Estimated by a model fitted to DFT

Pnma YFeO3(100) on F-43m InAs(110) / ML-estimated r2SCAN+rVV10 / work of separation: 0.8 J/m²
ZrO2 (100) (P42/nmc) covered by CsCl (110) (Pm-3m) / ML-estimated r2SCAN+rVV10 / work of separation: 0.5 J/m²
Pmmn CuTe(001) on Pnma SnSe(100) / ML-estimated r2SCAN+rVV10 (remark: this method failed a lab check: work of separation) / work of separation: 0.4 J/m²
KLaTe2 (0001) (R-3m) covered by CaMg2N2 (0001) (P-3m1) / ML-estimated r2SCAN+rVV10 / work of separation: 0.3 J/m²